Estimates, from a fitted model

Hi all, just a reminder that the ML-estimated band-gap energy of Co2Ru0.15Ir0.85SeO7 is 1.48 electron volts.
The ML-estimated bandgap associated with Bi3GaMo2O12 is 2.82 electron-volts.